Values estimated by a neural network for possibly hypothetical materials (not calculations).

- fcc Cu (111)/cubic K2SnCl6 (110) stack: ML-r2SCAN+rVV10 with HSE06 band edges (remark: this method failed a lab check) electron barrier 0.21 eV
- R-3m As(0001) on C2/c Y2MoO6(110): ML-r2SCAN+rVV10 with HSE06 band edges (remark: this method failed a lab check) electron barrier 0.32 eV
- orthorhombic NiGe (001)/P-AuBr (001) stack: ML-r2SCAN+rVV10 with HSE06 band edges (remark: this method failed a lab check) electron barrier 1.16 eV
- face-centered cubic Pd (111)/inverse perovskite K3AuO (110) stack: ML-r2SCAN+rVV10 with HSE06 band edges (remark: this method failed a lab check) electron barrier 0.89 eV
- hexagonal Mg (0001)/cubic Rb2O (110) stack, lattice match 3: ML-r2SCAN+rVV10 with HSE06 band edges (remark: this method failed a lab check) electron barrier 0.64 eV
- tetragonal Ta2Se (001)/zinc-blende BN (100) stack: ML-r2SCAN+rVV10 with HSE06 band edges (remark: this method failed a lab check) electron barrier 3.40 eV
- P-3m1 PtSe2(0001) on I-42d SiO2(101): ML-r2SCAN+rVV10 with HSE06 band edges (remark: this method failed a lab check) electron barrier 3.35 eV
- cubic LaSb (100)/tetragonal YPO4 (110) stack: ML-r2SCAN+rVV10 with HSE06 band edges (remark: this method failed a lab check) electron barrier 2.51 eV
- cubic Mo3Si (111)/B1 MgO (100) stack: ML-r2SCAN+rVV10 with HSE06 band edges (remark: this method failed a lab check) electron barrier 2.63 eV
- cubic ZrC (100)/hexagonal CdSe (10-10) stack: ML-r2SCAN+rVV10 with HSE06 band edges (remark: this method failed a lab check) electron barrier 0.32 eV
- hexagonal AlB2 (0001)/rhombohedral GeSb2Te4 (0001) stack: ML-r2SCAN+rVV10 with HSE06 band edges (remark: this method failed a lab check) electron barrier 0.19 eV
- orthorhombic V3B4 (001)/hexagonal AlN (0001)B stack, lattice match 4: ML-r2SCAN+rVV10 with HSE06 band edges (remark: this method failed a lab check) electron barrier 1.87 eV
- P-3m1 TiSe2(0001) on I-42d CuInTe2(103): ML-r2SCAN+rVV10 with HSE06 band edges (remark: this method failed a lab check) electron barrier 0.68 eV
- trigonal Ta2C (01-11)/cubic La2O3 (110) stack: ML-r2SCAN+rVV10 with HSE06 band edges (remark: this method failed a lab check) electron barrier 1.11 eV
- cubic AcH2 (111)/zinc-blende BN (100) stack, lattice match 2: ML-r2SCAN+rVV10 with HSE06 band edges (remark: this method failed a lab check) electron barrier 2.71 eV
- hexagonal Mg (0001)/rhombohedral CdCl2 (0001) stack, lattice match 2: ML-r2SCAN+rVV10 with HSE06 band edges (remark: this method failed a lab check) electron barrier 0.21 eV
- TaN (10-11) (P-62m)/half-Heusler YPtSb (110) stack: ML-r2SCAN+rVV10 with HSE06 band edges (remark: this method failed a lab check) electron barrier 0.66 eV
- Fm-3m Al(111) on I4/mmm XeF2(101): ML-r2SCAN+rVV10 with HSE06 band edges (remark: this method failed a lab check) electron barrier 0.94 eV
- orthorhombic Hf3AlN (010)/rhombohedral B6P (10-11) stack: ML-r2SCAN+rVV10 with HSE06 band edges (remark: this method failed a lab check) electron barrier 1.23 eV
- hexagonal Ti (0001)/cubic MgTe2 (100) stack: ML-r2SCAN+rVV10 with HSE06 band edges (remark: this method failed a lab check) electron barrier 0.80 eV
- I4/mmm Y2BiO2(101) on Ia-3 Gd2O3(110): ML-r2SCAN+rVV10 with HSE06 band edges (remark: this method failed a lab check; 4f levels left out) electron barrier 1.68 eV
- Pm-3m CuAu3(100) on Pm-3m SrHfO3(100): ML-r2SCAN+rVV10 with HSE06 band edges (remark: this method failed a lab check) electron barrier 2.37 eV
- orthorhombic Pd7Se4 (010)/trigonal BaMg2P2 (10-11) stack: ML-r2SCAN+rVV10 with HSE06 band edges (remark: this method failed a lab check) electron barrier 0.89 eV
- Im-3m Mo(110) on Pnma Ca3AsN(100): ML-r2SCAN+rVV10 with HSE06 band edges (remark: this method failed a lab check) electron barrier 1.03 eV
- Fm-3m Au(111) on P-3m1 BaZn2P2(0001): ML-r2SCAN+rVV10 with HSE06 band edges (remark: this method failed a lab check) electron barrier 0.59 eV
- Cu3Au-type HfIr3 (100)/proustite Ag3AsS3 (11-20) stack: ML-r2SCAN+rVV10 with HSE06 band edges (remark: this method failed a lab check) electron barrier 1.29 eV
- cubic VH2 (111)/stannite-type Cu2CdGeTe4 (110) stack: ML-r2SCAN+rVV10 with HSE06 band edges (remark: this method failed a lab check) electron barrier 0.19 eV
- cubic TiC (100)/tetragonal CaHCl (001) stack: ML-r2SCAN+rVV10 with HSE06 band edges (remark: this method failed a lab check) electron barrier 2.12 eV
- cubic SrHg (110)/cubic TlBr (110) stack: ML-r2SCAN+rVV10 with HSE06 band edges (remark: this method failed a lab check) electron barrier -0.32 eV
- cubic Fe4N (110)/cubic RbCl (110) stack: ML-r2SCAN+rVV10 with HSE06 band edges (remark: this method failed a lab check) electron barrier 1.60 eV
- Fe2P-type Pd2Si (11-21)/trigonal Te (10-10) stack: ML-r2SCAN+rVV10 with HSE06 band edges (remark: this method failed a lab check) electron barrier 0.30 eV
- tetragonal Y2BiO2 (103)/rhombohedral RbNdS2 (0001) stack: ML-r2SCAN+rVV10 with HSE06 band edges (remark: this method failed a lab check; 4f levels left out) electron barrier 2.71 eV